Rough figures, taken from calculations and perturbed at random.

We consider a Σ11(113) grain boundary in copper, modeled in a 3-fold cell with carbon in interstice 1 and host atoms replaced by carbon at the large-volume site and phosphorus at the small-volume site, for which the approximate r2SCAN GB segregation energy E_seg per defect is -0.66 eV.
When C in the Ni matrix (T = 650 K) is treated with approximate r2SCAN, the free energy change per solute atom on segregation from the bulk to grain boundaries is -0.7 eV.
For the barrier to migration in the [0 0 1] direction for Zn migration by the interstitial mechanism in Si3N4 (P63/m, β-phase, charge +2) (remark: The lowest form's or the saddle's largest moves, in the smaller cell and then in HSE06, add up to over 0.8 Å, so HSE06's value is less sure), the approximate HSE06 value is 0.14 eV.
[approximate r²SCAN with hybrid band edges] The conduction band offset (Be₀.₅Si₀.₅O₁.₂₉N₀.₁₄ minus Si) for the Si/a-Be₀.₅Si₀.₅O₁.₂₉N₀.₁₄ interface (remark: a learned potential made the glass; this method failed its lab check) is about 2.64 eV.
Approximate PBE0 | the Y_Hf–Y_Zr complex in HfZrO₄ (Pc, modeled as an ordered alloy) (remark: the host may rearrange around Y_Hf–Y_Zr(+2); the host may rearrange around Y_Hf(+1); the host may rearrange around Y_Zr(+1)) | complex binding energy for Y_Hf⁺¹ + Y_Zr⁺¹ -> (Y_Hf–Y_Zr)⁺² (positive means attraction) | about 0.47 eV
Property: relative energy of the most stable configuration found at 2.95 Å separation (q = -2, closest pair set to zero); system: the Al_C–Al_C complex in diamond (C); approximate r2SCAN value: -3.5 eV.
When the Be_B–Mg_B complex in hexagonal BN (remark: Be_B–Mg_B(0) has rearranged away from the named sites; Be_B–Mg_B(-1) has rearranged away from the named sites) is treated with approximate PBE0, the transition level ε(0/-1) measured from the VBM is about 1.99 eV.
The approximate r²SCAN+rVV10 with HSE06 band edges number for the valence band lineup (CdS measured from CdCN₂) of P63mc CdS(10-10) on R-3m CdCN2(01-12) is about -0.56 eV.
For reference, the approximate r2SCAN relative energy (Ge site in bulk-like Si₀.₂₅Ge₀.₇₅ vs. main interface site) for substitutional Se on Ge or Si sites at the Ge/Si₀.₂₅Ge₀.₇₅(001) interface (1.59×10¹⁴/cm²) (remark: the alloy is an ordered stand-in) is about 0.1 eV.
